1. amorphous silicon phosphorus barium oxide (Si0.63P0.31Ba0.06O2.095): ML-r2SCAN with HSE06's shift (remark: a learned potential made the glass; this method failed a lab check) refractive index at a wavelength of 633 nm 1.501
2. Mg3In4Sr [P4/mmm, #123]: ML-DFT (r2SCAN) ħω_p (intraband, unscreened) 6.00 eV
3. TcNa6Cl6F18 [C2, #5]: ML-r2SCAN shifted to the HSE06 gap static refractive index n(0) 1.573
4. Cs2NOF5 [I4mm, #107]: ML-r2SCAN shifted to the HSE06 gap no(589 nm) 1.50